Estimates, from a fitted model

For each compound: ML-estimated mean atomic volume [Å³]; ML-estimated compression modulus [GPa]
Na2Ti(BO3)2 [R-3m] is 10.86, 72
Ca4SmGa3O10 is 13.87, 111
Cr2GeS4 is 17.87, 65
YbGe is 22.5, 70
H2PtC3O is 12.45, 19.9
Al1.8Ga0.2MgTe4 [I-4] is 31.4, 32.6
Ag2Zn(NO3)4 is 12.94, 27.6
Cs2LiSn7 is 35.2, 19.1
Fe2Cu6BaS8 is 19.01, 65
V2Zr3 is 19.47, 101
Sn0.94Sb0.06O2 is 11.90, 206
TlVCuO4 is 14.62, 49.2
YbFe4Zn3O12 is 10.23, 189
La2Si0.96Sn0.04CO7 is 12.91, 105
SmZnIn is 23.5, 64
K2B5H5O11 [Pna21] is 10.54, 30.1
Tm6FeSn2 is 25.7, 67
In2Pd4O11 [P-1] is 11.29, 178
Ag(NiSe)2 is 16.81, 80
Ba2MgAs2 is 31.7, 37.1
H6SeO5Cl2 is 13.00, 12.5
FeLiAs2O7 is 11.86, 71
LaBiSe3 [C2/c] is 27.9, 55
FeC6O2P6H4 is 16.11, 13.8
KRhO2 is 12.77, 127
RbMgFe3C3 is 15.54, 70
DySm6H5O8 is 13.32, 112
YAsS is 20.4, 94
FeBi2ClO4 is 15.78, 68
K2Sn2Se5 is 30.6, 17.0
KGaTe2 is 32.2, 19.9
CrNaO4Rb is 16.70, 29.5